Rough figures, taken from calculations and perturbed at random

Q: What does approximate r²SCAN give for C diffusing interstitially in polar orthorhombic hafnium dioxide (+4 charge state)?
A: The migration barrier E_m in the [0 0 1] direction is 0.48 eV.

Q: What does approximate r²SCAN give for Cl migration by the vacancy mechanism in Al2O3 (space group C2/m) (θ-phase, on O's site, paired with a vacancy of O, charge +1) (remark: At the highest saddle the closed shell isn't the lowest electronic state)?
A: The migration barrier E_m in the [0 1 0] direction is 4.37 eV.

Q: What does approximate r²SCAN give for Li diffusing interstitially in rutile germanium oxide (+1 charge state)?
A: The migration barrier E_m in the [0 0 1] direction is 0.7 eV.